melt-quenched amorphous Ga0.58Al0.29W0.08Sn0.05Ox by ML-r2SCAN+rVV10 (remark: a learned potential made the glass) => Young's modulus 114 GPa
Sr in Rh at 550 K by ML-DFT-r2SCAN => grain boundary segregation free energy -1.85 eV
Pa2Sn4O9 (space group C2/m, no. 12), (110) surface plane, from the bulk band edges by ML-DFT-HSE06 => ionization energy 5.44 eV
1L antimonene supported on IrO2(110) by ML-r2SCAN+rVV10 with HSE06 band edges (remark: this method failed a lab check) => Schottky barrier Φn 0.81 eV
Ti5Ni6Al (space group Cmmm) by ML-DFT-r2SCAN => ΔEf -0.43 eV per atom
AlCo6Ni6Mo (space group P-3m1) by ML-DFT-r2SCAN => bare plasma frequency ωpl 3.26 eV
C15H11ClO4 (space group P-1, no. 2) by ML-r2SCAN+rVV10 => mh* 9.2 m_0
amorphous Bi65Y35 oxide by ML-r2SCAN with HSE06's shift (remark: a learned potential made the glass; this method failed a lab check) => estimated Tauc gap energy ET 3.18 eV